{"formula": "Si(110) [Fd-3m] on top of BaTe3(100) [P-42_1m]", "xc": "ML-r2SCAN+rVV10", "shortest interatomic distance across the interface [Å]": 2.45}
{"formula": "WN(10-10) [P-6m2] on top of YbSi2(11-21) [P6/mmm]", "xc": "ML-r2SCAN+rVV10", "shortest interatomic distance across the interface [Å]": 2.03}
{"formula": "SrS(100) [Fm-3m] on top of Ca3SnO(100) [Pm-3m]", "xc": "ML-r2SCAN+rVV10", "shortest interatomic distance across the interface [Å]": 2.51}
{"formula": "CoB(110) [Pnma] on top of HfO2(001) [P4_2/nmc]", "xc": "ML-r2SCAN+rVV10", "shortest interatomic distance across the interface [Å]": 1.50}
{"formula": "Zr5Te6(10-11) [P-3m1] on top of CoSi2(110) [Fm-3m]", "xc": "ML-r2SCAN+rVV10", "shortest interatomic distance across the interface [Å]": 2.50}
{"formula": "Cr(111) [Im-3m] on top of Ti2Se(100) [Pnnm]", "xc": "ML-r2SCAN+rVV10", "shortest interatomic distance across the interface [Å]": 2.39}
{"formula": "Fm-3m LiCl(100) on P63/mmc WS2(0001), fit 2", "xc": "ML-r2SCAN+rVV10", "shortest interatomic distance across the interface [Å]": 3.31}
{"formula": "Ni(100) [Fm-3m] on top of CdSe(11-20) [P6_3mc]", "xc": "ML-r2SCAN+rVV10", "shortest interatomic distance across the interface [Å]": 2.37}